Surrogate-model predictions

ML-predicted r²SCAN+rVV10 gives Imma BaAg2(011) on F-43m ZrCoBi(110) (remark: this method failed a lab check: work of separation) a W_sep of 1.62 J/m2.
ML-predicted r²SCAN+rVV10 gives TiN(001) on LiCl(001) (rock salt structure) (remark: this method failed a lab check: a work of adhesion's change between two substrates) a W_sep of 0.4 J/m2.